Estimates for ideal, clean interfaces

ML-predicted r2SCAN+rVV10 run on CuPd(110) deposited on B-terminated aluminium diboride-type ScB2(0001) (remark: this method has passed no lab check, and failed one on pairs that react) finished: ideal work of separation = 4.28 J/m²
ML-predicted r2SCAN+rVV10 run on α-V3S(110) on orthorhombic CaTi2O4(001) finished: ideal work of separation = 2.03 J/m²
ML-predicted r2SCAN+rVV10 run on P-3m1 PtSe2(0001) on Fm-3m HoS(100) finished: ideal work of separation = 1.15 J/m²
ML-predicted r2SCAN+rVV10 run on Sb(0001) deposited on matlockite-type BiOCl(001) (remark: this method failed a lab check: a work of adhesion's change between two substrates) finished: ideal work of separation = 0.26 J/m²
ML-predicted r2SCAN+rVV10 run on Pm-3m ErMg(110) on Fm-3m ErAs(100) finished: ideal work of separation = 1.79 J/m²
ML-predicted r2SCAN+rVV10 run on tetragonal ZrH2(101) on tetragonal Ti5Te4(100) finished: ideal work of separation = 0.59 J/m²
ML-predicted r2SCAN+rVV10 run on orthorhombic BaZnOS(110) on trigonal HfSe2(0001) finished: ideal work of separation = 0.46 J/m²
ML-predicted r2SCAN+rVV10 run on Pnma ThS2(011) on Fm-3m BaSe(100) finished: ideal work of separation = 0.54 J/m²
ML-predicted r2SCAN+rVV10 run on bcc Li(110) on tetragonal TaAs(103) finished: ideal work of separation = 1.96 J/m²
ML-predicted r2SCAN+rVV10 run on anti-ThCr2Si2-type Gd2BiO2(101) on tetragonal MoSi2(101) finished: ideal work of separation = 1.71 J/m²
ML-predicted r2SCAN+rVV10 run on R-3 ZnGeO3(0001) on F-43m CuI(111)A finished: ideal work of separation = 0.6 J/m²
ML-predicted r2SCAN+rVV10 run on orthorhombic YGe(111) on hexagonal CdSe(10-10) (remark: this method failed a lab check: work of separation) finished: ideal work of separation = 0.92 J/m²
ML-predicted r2SCAN+rVV10 run on hexagonal Ti(10-11) on tetragonal YB4(100) finished: ideal work of separation = 3.45 J/m²
ML-predicted r2SCAN+rVV10 run on TaN(10-10) [P-6m2] on hexagonal CaAgAs(10-10) (remark: this method failed a lab check: work of separation) finished: ideal work of separation = 1.07 J/m²
ML-predicted r2SCAN+rVV10 run on tetragonal MoO2(100) on tetragonal V5Si3(101) finished: ideal work of separation = 3.37 J/m²
ML-predicted r2SCAN+rVV10 run on B2 VTc(110) on monoclinic NbAs2(001) finished: ideal work of separation = 4.31 J/m²